Crystal  Symmetry  Theory  Remark  Result
rhodium ditelluride/single-layer bismuth oxyiodide  -  ML-r2SCAN+rVV10 with HSE06 band edges  this method failed a lab check  electron barrier height 0.19 eV
Y2Sn2O5S2  I4/mmm  ML-r2SCAN+rVV10  -  electron effective mass 0.32 m_e